According to ML-r²SCAN+rVV10 with HSE06 band edges, trigonal Si₃N₄(101̄0) with a cubic SnTe(110) overlayer has a conduction-band offset (SnTe minus Si₃N₄) of -3.55 eV.
According to ML-r²SCAN+rVV10 with HSE06 band edges, F-43m YNiSb(110) on R3m BaTiO3(11-20) has a conduction-band offset (YNiSb minus BaTiO₃) of 0.18 eV.
According to ML-r²SCAN+rVV10 with HSE06 band edges, rhombohedral KLaTe₂(0001) with a trigonal La₂O₂S(0001) overlayer has a conduction-band offset (La₂O₂S minus KLaTe₂) of -0.17 eV.
According to ML-r²SCAN+rVV10 with HSE06 band edges, cubic Ge(110) with a tetragonal AgAlS₂(101) overlayer, coincidence cell 3 has a conduction-band offset (AgAlS₂ minus Ge) of 0.73 eV.
According to ML-r²SCAN+rVV10 with HSE06 band edges, rhombohedral RbLaO₂(101̄4) with a rhombohedral BaSnF₆(101̄0) overlayer has a conduction-band offset (BaSnF₆ minus RbLaO₂) of -2.31 eV.
At the ML-r²SCAN+rVV10 with HSE06 band edges level, trigonal SiO₂(101̄1) with a SiO₂(001) (I4̄2d) overlayer, coincidence cell 2 shows a conduction-band offset (film minus the substrate) of -0.24 eV.
According to ML-r²SCAN+rVV10 with HSE06 band edges, palmierite-type Sr₃V₂O₈(0001) with an orthorhombic BaI₂(001) overlayer has a conduction-band offset (BaI₂ minus Sr₃V₂O₈) of 0.24 eV.
At the ML-r²SCAN+rVV10 with HSE06 band edges level, cubic Si(100) with a B1 NaH(100) overlayer, coincidence cell 2 shows a conduction-band offset (NaH minus Si) of 1.73 eV.
According to ML-r²SCAN+rVV10 with HSE06 band edges, rhombohedral GeTe(112̄0) with a tetragonal RbAgO(110) overlayer has a conduction-band offset (RbAgO minus GeTe) of 1.34 eV.
At the ML-r²SCAN+rVV10 with HSE06 band edges level, cubic BaTe(100) with a triclinic In₄Sn₃O₁₂(001) overlayer shows a conduction-band offset (In₄Sn₃O₁₂ minus BaTe) of -1.85 eV.
At the ML-r²SCAN+rVV10 with HSE06 band edges level, rhombohedral Ge₄As₂Te₇(0001) with a monoclinic ScTaO₄(110) overlayer shows a conduction-band offset (ScTaO₄ minus Ge₄As₂Te₇) of 2.30 eV.
According to ML-r²SCAN+rVV10 with HSE06 band edges, P4/nmm LaOF(001) on I-42d CuInS2(110) has a conduction-band offset (LaOF minus CuInS₂) of 3.19 eV.
At the ML-r²SCAN+rVV10 with HSE06 band edges level, orthorhombic CaTiO₃(010) with a cubic Mg₂Si(111) overlayer shows a conduction-band offset (Mg₂Si minus CaTiO₃) of 0.14 eV.
According to ML-r²SCAN+rVV10 with HSE06 band edges, P63/mmc BaAgP(0001) on Fm-3m LaP(100) has a conduction-band offset (BaAgP minus LaP) of 1.40 eV.
According to ML-r²SCAN+rVV10 with HSE06 band edges, trigonal SrMg₂N₂(101̄1) with a hexagonal AlN(101̄0) overlayer has a conduction-band offset (AlN minus SrMg₂N₂) of 1.39 eV.
According to ML-r²SCAN+rVV10 with HSE06 band edges, tetragonal Sr₃Ti₂O₇(001) with a rhombohedral Ba₃As₂O₈(011̄5) overlayer, coincidence cell 2 has a conduction-band offset (Ba₃As₂O₈ minus Sr₃Ti₂O₇) of 0.98 eV.